{"formula": "FeGaNbOs", "sg": "#216", "xc": "ML-r2SCAN", "intrinsic resistivity at 300 K [micro-ohm cm]": 35.1}
{"formula": "Sn₃Sr₂", "sg": "#127", "xc": "ML-r2SCAN", "intrinsic resistivity at 300 K [micro-ohm cm]": 65}
{"formula": "Ti4TaO5", "sg": "P1", "xc": "ML-r2SCAN", "intrinsic resistivity at 300 K [micro-ohm cm]": 79}
{"formula": "Th4GeB4N", "sg": "P63/mmc", "xc": "ML-r2SCAN", "intrinsic resistivity at 300 K [micro-ohm cm]": 71}